Properties predicted by machine learning for real and hypothetical materials.

With ML-r²SCAN, we obtain for Y3CdAlS7 (P6_3) (evaluated at temperature T = 300 K) a median phonon mean free path for heat conduction of 31.3 nm.

With ML-r²SCAN, we obtain for K3Al4BrO9 (P1) a maximum thickness-shear electromechanical coupling coefficient k² of 6.2 %.

With ML-r²SCAN, we obtain for Sc6MgIn5 (Immm) a bulk modulus of elasticity of 69 GPa.

Calculations on La4GeS3 (I4/mmm) with ML-r²SCAN+rVV10 yield a ρ_calc of 5.62 g/cc.

With ML-r²SCAN, we obtain for Eu2Mn2InPt2Au5 (C2/c) an unsigned degree of spin polarisation at EF of 0.6 %.

With ML-r²SCAN+rVV10 with HSE06 band edges, we obtain for a Li dopant on a Zn site (Li_{Zn}) in ordered Mg0.5Zn0.5Se (P3m1) (Δμ at the growth limit of lowest defect ΔHf) (remark: further charges may be stable) a formation energy in the 0 charge state with the Fermi level at the valence band maximum of 1.05 eV.

With ML-r²SCAN, we obtain for Co7Ni (P-6m2) a spin polarisation P(EF) of -67 %.

Calculations on Hf2Co2H (Cmce) with ML-r²SCAN yield a volume magnetization μ0M of 0.008 T.

With ML-r²SCAN, we obtain for Fe5RhGa4 (P4/mmm) a density of states at the Fermi level of 0.486 per eV per atom.

With ML-r²SCAN+rVV10, we obtain for IrSi(101) [Pnma]/Co3O4(100) [Fd-3m] a shortest distance across the interface of 1.61 Å.

With ML-r²SCAN+U, we obtain for Bi2FeO4 (Imma) an average volume per atom of 15.4 Å³ per atom.

Calculations on Sr2NiAlO6 (Fm-3m) with ML-r²SCAN+U yield a R(450 nm) of 20.4 %.